Machine-learning estimates, not calculations

With surrogate HSE06, we obtain for C-site Ti adjacent to C-site S (TiC–SC) in 4H-carborundum (remark: shallow levels aren't counted) a transition level above valence band (+1/0) of 2.81 eV.